README: all listed values are machine-learned estimates of what the stated method would give and should not be cited as calculations or measurements. Some random noise has been added.

The trapping energy (energy released when the neutral cluster binds one more neutral interstitial) that ML-predicted HSE06 assigns to a complex of one vacancy and four Mg on adjoining lattice sites in Ge with the Mo_i defect attached is 2.3 eV.
Within ML-predicted r2SCAN, the interfacial dopant segregation energy for the Ir (fcc)/Si(001) interface with the Co_i defect (remark: an idealized interface) comes to -1.7 eV.
We consider one Zr atom in an interstitial position at the interface of amorphous CaO on Si(001) (remark: an idealized interface; a learned potential made the glass), for which the ML-predicted r2SCAN segregation energy per atom (most stable interface position minus a position inside the semiconductor) is about -4.4 eV.
With exchange and correlation described by ML-predicted r2SCAN, the separation energy per unit area (after relaxation, impurity kept on the side that minimizes the energy) for rutile-type SnO2(110) covered first with 0.73 ML of F and then with Ag(001) (remark: not checked against measurements) is 1.3 J/m2.
For the Au interstitial at the interface of Si(001) with an overlayer of BaGe (remark: an idealized interface), the interfacial dopant segregation energy at the ML-predicted r2SCAN level of theory is about -3.0 eV.
Result for baddeleyite-type HfO2(-111) covered first with 1/3 ML of C and then with Au(001) (remark: this method failed a lab check: a work of adhesion's change between two substrates), ML-predicted r2SCAN+rVV10 level, relaxed work of adhesion: 0.5 J/m².
The ML-predicted r2SCAN functional places the interfacial work of separation for V(110) in contact with V-ended cubic perovskite-type SrVO3(001) across an interface containing 0.89 ML of B (remark: not checked against measurements) at 1.81 J/m2.
At the ML-predicted HSE06 level, the binding energy (cost of moving the two defects far apart, all species neutral) for a complex of a single Pd interstitial and Fe occupying one Ge site at nearest-neighbour separation in Ge (Fd-3m) is 1.38 eV.
In the case of Ga occupying one Si site sitting between the Mo3Ga (relaxed from COD 4003990) film and the Si(001) surface (remark: an idealized interface), the dopant segregation energy (best interface site relative to the semiconductor interior, negative if the interface is preferred) from ML-predicted r2SCAN is -1.11 eV.
The value we adopt for the ML-predicted HSE06 complex binding energy (sum of the two neutral formation energies minus that of the neutral pair) of a single Pt atom replacing Si next to Nb at an interstitial site in SiGe, ordered as zinc blende (the real alloy is random) is 1.7 eV.
Here the pair stabilization energy (energy saved by combining two neutral defects into a neutral complex) for interstitial Zn and S at a site normally held by Si in adjacent positions in the silicon lattice is given by ML-predicted HSE06 as 1.6 eV.
The table lists the ML-predicted r2SCAN+rVV10 work of separation (relaxed separated slabs minus the joined interface, per unit area, with the impurity on its preferred side) for the K(110)/MgO(110) (rock salt structure) stack with 1.2e15 atoms/cm² of Cl between the layers (remark: this method failed a lab check: a work of adhesion's change between two substrates) as 0.46 J/m².
Estimated relaxed adhesion energy (work per area to split the interface, minimized over which surface keeps the impurity) for the NiAl(110)/LaAlO3(10-10) (rhombohedral perovskite structure) boundary decorated with a sheet density of 1.4e15 Al atoms per cm² (remark: not checked against measurements) (ML-predicted r2SCAN): 0.8 J/m2.
The ML-predicted r2SCAN+rVV10 value of the film-substrate work of separation (including relaxation, with the impurity remaining on the surface where it is more stable) for the Pd(111)/wurtzite-type ZnO(11-20) boundary decorated with 0.85 ML of O (remark: this method failed a lab check: a work of adhesion's change between two substrates) is 1.22 J/m2.
Here the interstitial-to-cluster binding energy for Ge containing one Mo atom in an interstitial position attached to a single Sb4V defect (remark: all defects neutral) is given by ML-predicted HSE06 as 1.3 eV.
For a system consisting of a defect pair in Si (Fd-3m) with an extra F atom between lattice sites next to a substitutional F atom (remark: all defects neutral), the ML-predicted HSE06 pair binding energy is 2.6 eV.
